Machine-learning estimates, not calculations

A Ba–O defect pair (BaAl–ON) in AlN (aluminium nitride) was studied in ML-HSE06, where its association energy (positive = bound) for (Ba(Al)–O(N))⁰ formed from Ba(Al)⁻ + O(N)⁺ equals 1.73 eV.
Within ML-HSE06, a N–Sn defect pair (NO–SnGa) in beta-gallia [C2/m] is found to have an association energy (positive = bound) for (N(O)–Sn(Ga))⁵⁺ formed from N(O)⁴⁺ + Sn(Ga)⁺ of -2.04 eV.